Compound & Symmetry & Case & Theory & Surface energy per unit area [J m-2] \\
\hline
PbRuVMg & P1 & (101)-oriented surface & ML-DFT-r2SCAN & 0.97 \\
HgGa2SiAs4 & I-42m & (103) surface & ML-DFT-r2SCAN & 0.67 \\